# ML estimates (not calculations)

| compound | symmetry | case | functional | remark | transition level above valence band (0/-1) [eV] |
|---|---|---|---|---|---|
| In2SbAsSe3S3 | C2/c, No. 15 | F_Se defect | ML-DD-RSH-CAM | further charges may be stable | 1.5 |
| half-Heusler DyPdBi | - | Sn_Bi defect | ML-DFT-HSE06 | further charges may be stable; 4f levels left out | 0.0 |
| Mg2TeSe | P3m1, No. 156 | Te_Mg defect | ML-r2SCAN+rVV10 with HSE06 band edges | further charges may be stable | 1.8 |
| SrZnAsF | P4/nmm | Ir on Sr's site | ML-r2SCAN with HSE06 band edges | further charges may be stable | 0.7 |
| Ag2ZnIn2Te5 | Cm, No. 8 | V_Te defect | ML-DFT-HSE06 | further charges may be stable | 0.7 |
| GaTaO4 | C2/m, No. 12 | Ta_Ga defect | ML-DD-RSH-CAM | further charges may be stable | 6.2 |
| Zn4As6ON12 | I-43m, No. 217 | C_N defect | ML-r2SCAN with HSE06 band edges | further charges may be stable | 2.1 |
| TiAs2O7 | C2/c | Ge on Ti's site | ML-r2SCAN with HSE06 band edges | further charges may be stable | 4.2 |
| InGa7N8 | Cm, No. 8 | N_Ga defect | ML-r2SCAN with HSE06 band edges | further charges may be stable | 2.1 |
| Al4SiS8 | C2/m, No. 12 | Si_i defect | ML-DFT-HSE06 | further charges may be stable | 2.1 |
| Rb6S5F2 | P1, No. 1 | H_i defect | ML-DFT-HSE06 | further charges may be stable | 1.2 |
| Ca2MgAs2 | Cmc21, No. 36 | S_As defect | ML-DFT-HSE06 | further charges may be stable | 2.0 |